Y₄LuAgGe₂C₄ (10-12) in P-3m1 was studied in ML-RPBE, where its Ead of N using RPBE equals -1.00 eV. Within ML-RPBE, Sr₂YCrO₅ (100) in P-42₁m is found to have an Ead of N using RPBE of 0.75 eV.